Estimates, from a fitted model

Columns: ML-estimated volume per atom V₀ [Å³]; ML-estimated melting point [K]
Ba2SnTe2Se2 | 35.2 1300
Li4Re6O11 | 10.21 1600
CsPrTe4 | 38.1 1300
TbSe0.08S0.92F | 16.85 1900
Cs2TeSb4S8 | 29.5 800
RbNaH4WO6 | 13.13 670
Ta22O54 | 11.95 2100
Ga6SbH7SCl4 | 19.13 470
Sn2AuC2I8Cl7 | 35.0 390
Zr2ZnAgF11 | 14.46 980
Cs2NaDyF6 | 18.65 1200
Cs3Ba0.38Sr0.62MnN3 | 26.6 950
NaSnAsHO4F (Pnma) | 13.08 960
EuCdPt4 (F-43m) | 18.14 1900
Cs1.2K0.8Bi4O7 | 20.4 1000
Co2Hg2H2N2O11 | 11.61 670